Learned estimates of DFT results for possibly hypothetical materials

According to ML-r2SCAN+rVV10, Rb2K3Cs4Br6Cl3 (C2) has an effective hole mass of 6 m0.
According to ML-DFT-r2SCAN, non-crystalline Ge35Sb19Se46 (remark: a learned potential made the glass) has a static dielectric constant of 23.
At the ML-DFT-r2SCAN level, Sm4N2S3 (C2/m) shows a mean linear CTE at room temperature of 8 10⁻⁶/K.
According to ML-DFT-r2SCAN, Sr6Cu8Ag12O11 (Cmmm) has a formation energy per atom of -1.1 eV atom⁻¹.
According to ML-DFT-r2SCAN, the (021) surface of CsAgZrSe3 (Cmcm) has a specific surface energy of 0.3 J m⁻².
At the ML-r2SCAN+rVV10 level, NbN (10-10) (P-6m2) deposited on Bi2SiO5 (100) (Cmc2_1) (remark: this method failed a lab check) shows a work of separation of 1.3 J m⁻².
According to ML-r2SCAN+rVV10, InScBa2Te5 (Ccc2) has an effective hole mass of 0.7 m0.
According to ML-r2SCAN+rVV10, the (102) Cu3Mn2Ti8Zr12O10 surface (Pmmm) has a vacuum work function of 3.5 eV.